# Properties predicted by machine learning

With an ML model of a dielectric-dependent hybrid+SOC, we obtain for KTa0.5Nb0.5O3/NaTa0.5Sb0.5O3 on NdGaO3(001) (remark: this method failed a lab check) an electron barrier from the first layer into the second of 1.57 eV.

With an ML model of a dielectric-dependent hybrid+SOC, we obtain for BaTiO3/BiAl0.25Sc0.75O3 on LaInO3(001) (remark: this method failed a lab check) an electron barrier from the first layer into the second of 0.72 eV.

With an ML model of a dielectric-dependent hybrid+SOC, we obtain for PbZr0.75Sn0.25O3/SrHfO3, coherently strained to (001)-oriented LaInO3 (remark: this method failed a lab check) an electron barrier from the first layer into the second of 1.87 eV.

Calculations on Sr0.5Pb0.5ZrO3/KTaO3, coherently strained to (001)-oriented KTaO3 with an ML model of a dielectric-dependent hybrid+SOC (remark: this method failed a lab check) yield an electron barrier from the first layer into the second of -1.37 eV.

With an ML model of a dielectric-dependent hybrid+SOC, we obtain for SrSnO3/BaSn0.25Ti0.75O3, coherently strained to (001)-oriented NdScO3 (remark: this method failed a lab check) an electron barrier from the first layer into the second of -0.26 eV.

With an ML model of a dielectric-dependent hybrid+SOC, we obtain for SrSn0.75Ti0.25O3/CaHfO3, coherently strained to (001)-oriented SrSn0.75Ti0.25O3 (remark: this method failed a lab check) an electron barrier from the first layer into the second of 1.54 eV.

Calculations on PbHfO3/SrSnO3, coherently strained to (001)-oriented Ba0.5Pb0.5TiO3 with an ML model of a dielectric-dependent hybrid+SOC (remark: this method failed a lab check) yield an electron barrier from the first layer into the second of -0.12 eV.

With an ML model of a dielectric-dependent hybrid+SOC, we obtain for β-Al1.5In0.25Ga0.25O3/β-AlGaO3, coherently strained to (−201)-oriented β-Ga2O3 (remark: this method failed a lab check) an electron barrier from the first layer into the second of -0.20 eV.

With an ML model of a dielectric-dependent hybrid+SOC, we obtain for LaAl0.25Y0.75O3/SrSnO3 on SrZr0.5Sn0.5O3(001) (remark: this method failed a lab check) an electron barrier from the first layer into the second of -3.22 eV.

Calculations on BiAl0.5Sc0.5O3/LaAl0.5Ga0.5O3, coherently strained to (001)-oriented Sr0.5Ca0.5HfO3 with an ML model of a dielectric-dependent hybrid+SOC (remark: this method failed a lab check) yield an electron barrier from the first layer into the second of 1.45 eV.

Calculations on Ba0.5Ca0.5Hf0.25Sn0.75O3/Ba0.5Sr0.5TiO3, coherently strained to (001)-oriented PbSn0.5Ti0.5O3 with an ML model of a dielectric-dependent hybrid+SOC (remark: this method failed a lab check) yield an electron barrier from the first layer into the second of -1.06 eV.

Calculations on β-Al1.5In0.25Ga0.25O3/β-Al0.75In0.5Ga0.75O3, coherently strained to (010)-oriented β-AlGaO3 with an ML model of a dielectric-dependent hybrid+SOC (remark: this method failed a lab check) yield an electron barrier from the first layer into the second of -1.12 eV.